Estimates from a network trained on simulations for possibly hypothetical materials (not first-principles results).

* R3m InGaZnO4(11-20) on R-3m RbHoS2(11-20), fit 2: ML-r²SCAN+rVV10 with HSE06 band edges (remark: 4f levels left out) valence band offset (film relative to the substrate) -1.4 eV
* NbAu2 on a ZnS(110) substrate: ML-DFT (r2SCAN) areal energy density of the interface 1.2 J/m²
* Ta3C4 in Immm, #71: ML-DFT (r2SCAN) orientation-averaged linear expansion coefficient α(300 K) 5 ppm/K
* TaS2 on Si(110), with segregated P: ML-r²SCAN with HSE06 band edges (remark: this method failed a lab check) Schottky barrier Φn 0.1 eV
* Ba5Ca7Nb2Ge3Ru3 in I4/m: ML-DFT (r2SCAN) estimated band gap 0.0 eV
* Sn24H30F8N2O6 in P-1, #2: ML-r²SCAN+rVV10 electron band mass 0.9 m₀
* BeRh2Al in Pmmm: ML-DFT (r2SCAN) estimated band gap 0.0 eV
* AgRhSe2 in P21/m: ML-r²SCAN+rVV10 modulus of rigidity 20 GPa
* La4Sc6Ga2Te9AsAu in P3m1, #156: ML-r²SCAN+rVV10 modulus of rigidity 34 GPa
* Sr3Sc4O9(0001) surface in R32, #155, from the bulk band edges: ML-hybrid DFT (HSE06) valence band maximum below the vacuum level 3.0 eV
* KDyS2(10-11)/PtGe2(101) interface: ML-r²SCAN+rVV10 (remark: this method failed a lab check) interface separation energy 0.8 J/m²
* Gd4VO4Se3 in I-4m2: ML-DFT (r2SCAN) E_form -3.0 eV per atom
* Gd2Zr2ScAlN3(100) surface in C2/m, #12: ML-DFT (r2SCAN) E_vac − EF 3.1 eV
* PdCu4(0001) surface in R-3m, #166: ML-DFT (r2SCAN) E_vac − EF 4.8 eV
* PdGaBi in F-43m, #216: ML-DFT (r2SCAN) estimated band gap 0.0 eV
* Sc5Si3 on a Si(001) substrate, with Hf segregated at the interface: ML-DFT (r2SCAN) areal energy density of the interface 0.6 J/m²
* Sc4HfP5(123) surface in Immm, #71: ML-DFT (r2SCAN) E_vac − EF 4.0 eV
* monolayer TiS3 on IrO2(110): ML-r²SCAN+rVV10 work of separation without relaxation 1.4 J/m²
* B30Fe59Hf11 metallic glass: ML-DFT (r2SCAN) (remark: a learned potential made the glass) ΔEf -0.1 eV per atom
* Sr2SmV3O11 in P-1, #2, Sm-site vacancy (v_Sm), in the growth environment that most promotes this defect: ML-r²SCAN with HSE06 band edges (remark: further charges may be stable) defect formation energy at mid-gap 3.9 eV
* amorphous SiO2/HfO2 with an oxide layer of 75% La and 25% Ba: ML-DFT (r2SCAN) (remark: a learned potential made the glass; this method failed a lab check; the HfO2 is largely crystalline) gate threshold voltage shift -0.89 V
* Hf14Ti3C2N2(001) surface in I4mm, #107: ML-DFT (r2SCAN) surface energy σ 1.9 J/m²
* RbP5(010) surface in Pmc21, #26: an ML model of the study of adsorption in HSE06+D4 (starting from r²SCAN+rVV10's structures) energy of adsorption of CO from the D4-corrected HSE06 hybrid functional -0.2 eV
* MgZr2UAg6Se11 in Pmn21: ML-r²SCAN and r²SCAN+rVV10 static dielectric constant 14
* InGa3O6(010) surface in P-1, #2: ML-DFT (r2SCAN) valence band maximum below the vacuum level 7.0 eV
* film of crystalline W3ScN4 on a-HfSiO4, interfacial oxygen 7 nm⁻²: ML-DFT (r2SCAN) (remark: a learned potential made the glass; this method failed a lab check) Φm,eff 5.2 eV
* Im-3m Li(100) on P42/mnm RuO2(100): ML-r²SCAN+rVV10 (remark: this method failed a lab check) interface separation energy 4.0 J/m²
* CoSi2(111)/ML BiOI contact: ML-r²SCAN+rVV10 work of separation without relaxation 0.3 J/m²
* film of Rh3Pt on a-HfO2: ML-DFT (r2SCAN) (remark: a learned potential made the glass; this method failed a lab check) Φm,eff 4.8 eV
* Cs3La(AsO4)2(0001) surface in P-3m1, #164: ML-DFT (r2SCAN) surface energy σ 0.3 J/m²
* a-Mg11Se89: ML-r²SCAN+rVV10 (remark: a learned potential made the glass) Young's modulus E 15 GPa
* CsHIBr in Pm, #6: ML-hybrid DFT (HSE06) estimated band gap 5.0 eV